Approximate values from a learned model for real and hypothetical materials (not first-principles results)

Formula	Space group	Method	Result
Sm5Al5Cu6Ni4	R3m, No. 160	ML-r2SCAN meta-GGA	bare plasma frequency ω_pl 2.61 eV
NaBa4Zn3	Pmmm, No. 47	ML-r2SCAN meta-GGA	r2SCAN plasma frequency 3.31 eV
Y11SbS8	C2/m, No. 12	ML-r²SCAN, from the Fermi surface	average Drude plasma frequency 2.39 eV
CoAu3Ge4	Pm, No. 6	ML-r2SCAN meta-GGA	bare plasma frequency ω_pl 3.99 eV
Hf2TiRu	P4/mmm, No. 123	ML-r2SCAN meta-GGA	bare plasma frequency ω_pl 3.34 eV
MnNi4Cu	P21/m, No. 11	ML-r2SCAN meta-GGA	bare plasma frequency ω_pl 5.06 eV
CaRh4In6	I-42m, No. 121	ML-r2SCAN meta-GGA	bare plasma frequency ω_pl 2.56 eV
HfCo2RuB	P4/mmm, No. 123	ML-r2SCAN meta-GGA	bare plasma frequency ω_pl 2.54 eV
Hf6La2N	Fm-3m	ML-r2SCAN meta-GGA	bare plasma frequency ω_pl 2.99 eV
SrLa2Cu6	P6/mmm, No. 191	ML-r2SCAN meta-GGA	bare plasma frequency ω_pl 4.36 eV
W2Mn3Si	R-3m, No. 166	ML-r2SCAN meta-GGA	bare plasma frequency ω_pl 2.35 eV
Sr3La3Y6Ga10Pd4	Cm, No. 8	ML-r2SCAN meta-GGA	bare plasma frequency ω_pl 1.91 eV